These calculated values have been blurred a little, so none is exact.

In approximate r2SCAN+rVV10 with HSE06 band edges, the valence band discontinuity ΔE_v (positive if higher in YCrO3) associated with Te(10-10) covered by YCrO3(100) is about -1.84 eV.
Based on approximate r2SCAN+rVV10 with HSE06 band edges, the valence band discontinuity ΔE_v (positive if higher in Zn2SiO4) for ZnTiO3(10-14) covered by Zn2SiO4(11-20) is estimated at -0.15 eV.
Approximate r2SCAN+rVV10 with HSE06 band edges predicts the valence band discontinuity ΔE_v (positive if higher in InPS4) for SrN2O6(111) covered by InPS4(100) to be about 2.76 eV.
We consider P-4m2 Ga2AsP(112) [zincblende (110)] on I4mm BaSrTi2O6(100) [perovskite (110)], for which the approximate r2SCAN+rVV10 with HSE06 band edges valence band discontinuity ΔE_v (positive if higher in Ga2AsP) is about 3.02 eV.
Based on approximate r2SCAN+rVV10 with HSE06 band edges, the valence band discontinuity ΔE_v (positive if higher in SrSe) for Sr3SiO(010) covered by SrSe(100) is estimated at -2.9 eV.
The table lists the approximate r2SCAN+rVV10 with HSE06 band edges valence band discontinuity ΔE_v (positive if higher in TlSbTe2) for MgF2(100) covered by TlSbTe2(10-14) as 7.3 eV.
What does approximate r2SCAN+rVV10 with HSE06 band edges give for the valence band discontinuity ΔE_v (positive if higher in RbYS2) of SrGeO3(11-1) covered by RbYS2(11-20)? about 2.2 eV.
Within approximate r2SCAN+rVV10 with HSE06 band edges, the valence band discontinuity ΔE_v (positive if higher in HfO2) for Fm-3m HfO2(111) on Fm-3m Rb2TeCl6(111) comes to -0.31 eV.
In the approximate r2SCAN+rVV10 with HSE06 band edges description of MgTe2O5(001) covered by TiPtGe(110), the valence band discontinuity ΔE_v (positive if higher in TiPtGe) is about 1.16 eV.
The approximate r2SCAN+rVV10 with HSE06 band edges value of the valence band discontinuity ΔE_v (positive if higher in Si3Ge) for GdTaO4(001) covered by Si3Ge(112) [diamond structure (110)] (remark: 4f levels left out) is 3.88 eV.
At the approximate r2SCAN+rVV10 with HSE06 band edges level, the valence band discontinuity ΔE_v (positive if higher in Sn2S3) for Sb2Te3(0001) covered by Sn2S3(001) is -0.81 eV.
Based on approximate r2SCAN+rVV10 with HSE06 band edges, the valence band discontinuity ΔE_v (positive if higher in CuInS2) for LaOF(100) covered by CuInS2(110) is estimated at about 2.35 eV.
[approximate r2SCAN+rVV10 with HSE06 band edges] The valence band discontinuity ΔE_v (positive if higher in Ga2O3) for R-3c Ga2O3(01-12) on Pnnm FeP2(010) is about -1.52 eV.
For CsH(100) covered by InAs(110), the valence band discontinuity ΔE_v (positive if higher in InAs) expected from approximate r2SCAN+rVV10 with HSE06 band edges is about -0.02 eV.
Here the valence band discontinuity ΔE_v (positive if higher in GeSe) for Pnma GeSe(001) on C2221 Y3TaO7(100) is given by approximate r2SCAN+rVV10 with HSE06 band edges as 3.35 eV.
Property: valence band discontinuity ΔE_v (positive if higher in YInO3); system: Lu2SiO5(10-1) covered by YInO3(10-10); approximate r2SCAN+rVV10 with HSE06 band edges value: about 0.45 eV.
